Estimated by a model fitted to DFT

With estimated r2SCAN+rVV10, we obtain for tetragonal titanium trialuminide (001) covered by α-Pt2Si(100) a work of separation of 3.72 J m⁻².
With estimated r2SCAN+rVV10, we obtain for cubic indium antimonide (110) covered by hexagonal thulium(0001) (remark: this method failed a lab check: work of separation) a work of separation of 2.12 J m⁻².